Th2Ga3Ge3 [P-6] by ML-r2SCAN → density of states at the Fermi energy 0.35 per eV per atom
NbTi3B4 [Pm, No. 6] by ML-r2SCAN → absorptance averaged over the solar spectrum in the opaque limit 48 %
Zr4Zn2Au2Ca3 [Immm, No. 71] by ML-r2SCAN → Θ_D 249 K
Rh3Sn20Ag4La [Immm, No. 71], (013)-oriented surface by ML-r2SCAN → directionally averaged tensile surface stress 0.7 N/m
CrMgF6 [Pmn21, No. 31] by ML-r2SCAN+U → vibrational free energy at 1000 K -236 meV atom⁻¹
Nb8Sn7ZnO28 [Pc, No. 7] by ML-r2SCAN+U → polaron binding energy for electrons 226 meV
AlP1−xSbx (x = 0.75)/In0.25Al0.75As0.6875Sb0.3125 heterojunction, strained to GaSb (110) by ML-HSE06 + SOC → estimated band gap E_g of AlP0.25Sb0.75 1.3 eV
AlTa2TiO2 [P63/mmc, No. 194] by ML-r2SCAN → interband imaginary permittivity ε″ at 5 eV 7.3